Values estimated by a neural network (not simulated directly).

Fd3̄m YPt₂(110) with a P2₁/c MoO₂(100) overlayer by ML-r2SCAN+rVV10 (remark: this method failed a lab check) → work of separation per unit area 2.3 J/m²
BaV₃O₇ (space group Cmc2₁, No. 36) by ML-r2SCAN+U (remark: without LO-TO splitting) → top zone-centre optical mode 970 cm⁻¹
LuPt₂Mg₂ (space group P4/nmm, No. 129) by ML-DFT (r2SCAN) → ΔHf -0.9 eV per atom
LaNi3 on c-BN(110) by ML-r2SCAN with HSE06 band edges (remark: this method failed a lab check) → Ec − EF at the interface 2.3 eV